Surrogate-model predictions

Within ML-predicted r2SCAN+rVV10, a Ti3Al (20-21) [P6_3/mmc]/MgMoN2 (10-10) [P6_3/mmc] junction (remark: this method failed a lab check: work of separation) is found to have a work of separation of 2.66 J/m². Within ML-predicted r2SCAN+rVV10, an YB2 (10-11) [P6/mmm]/NiAl (110) [Pm-3m] junction is found to have a work of separation of 2.55 J/m².